Surrogate-model predictions

formula  symmetry  system  theory  result
GeO2  P42/mnm  -5 state of In substituting Ge and migrating via a Ge vacancy, rutile  estimated HSE06  long-range migration barrier 2.55 eV
silicon  -  Si-site Br with an adjacent Si vacancy in the -1 charge state  ML-estimated r2SCAN  diffusion barrier 1.68 eV
fluorite CaF2  -  Ga_i with charge +1  surrogate r2SCAN  migration barrier 1.25 eV
SiC  F-43m  O migration by the vacancy mechanism, 3C, on C's site, paired with a vacancy of C, charge -2  ML-r2SCAN  migration barrier 4.11 eV
orthorhombic Si2N2O  -  mobile interstitial Ge in the +4 charge state  surrogate r2SCAN  migration enthalpy 1.19 eV
ZnS  -  substitutional W on the Zn sublattice diffusing with a Zn vacancy carrying total charge -3, zinc-blende  ML-r2SCAN  migration barrier 1.64 eV
wurtzite ZnO  -  mobile interstitial Mn [0]  estimated r2SCAN  hopping barrier for long-range diffusion 0.56 eV
SnO2  P42/mnm  N migration by the interstitial mechanism, rutile, charge +2  ML-estimated r2SCAN  migration barrier 1.14 eV